# Estimates from a network trained on simulations for materials that may not exist (not simulated directly)

compound  theory  remark  n-type Schottky barrier [eV]
PuBr3-type DyCl₃ (010) contacted by hexagonal AuSn (0001), lattice match 2  ML-r2SCAN+rVV10 with HSE06 band edges  this method failed a lab check; 4f levels left out  0.6
tetragonal AlGaAs₂ (100) [zincblende (110)] contacted by TiSi₂ (111) (Fddd)  ML-r2SCAN+rVV10 with HSE06 band edges  this method failed a lab check  0.8
α-BiTaO₄ (010) contacted by orthorhombic Cu₂SnTe₃ (121)  ML-r2SCAN+rVV10 with HSE06 band edges  this method failed a lab check  1.9
tetragonal AgGaS₂ (110) contacted by cubic BaNbO₃ (100)  ML-r2SCAN+rVV10 with HSE06 band edges  this method failed a lab check  0.5
Pm-3n Nb3Pt(110) on Cmcm InPO4(011)  ML-r2SCAN+rVV10 with HSE06 band edges  this method failed a lab check  1.0
cubic SiGe (110) contacted by cubic YP (100)  ML-r2SCAN+rVV10 with HSE06 band edges  this method failed a lab check  0.7
monoclinic Te₂O₅ (001) contacted by α-Ti₃AlC₂ (0001)  ML-r2SCAN+rVV10 with HSE06 band edges  this method failed a lab check  0.7
tetragonal Ba₂ZrO₄ (001) contacted by tetragonal TaTe₄ (100)  ML-r2SCAN+rVV10 with HSE06 band edges  this method failed a lab check  3.7
orthorhombic BaSiO₃ (001) contacted by cubic NdSe (100)  ML-r2SCAN+rVV10 with HSE06 band edges  this method failed a lab check; 4f levels left out  0.9
cubic BaSnO₃ (100) contacted by trigonal TiTe₂ (0001)  ML-r2SCAN+rVV10 with HSE06 band edges  this method failed a lab check  1.1
tetragonal Ba₂ZrO₄ (001) contacted by cubic RuAl (110)  ML-r2SCAN+rVV10 with HSE06 band edges  this method failed a lab check  1.4
tetragonal InGaSb₂ (100) [zincblende (110)] contacted by rutile RuO₂ (110)  ML-r2SCAN+rVV10 with HSE06 band edges  this method failed a lab check  0.1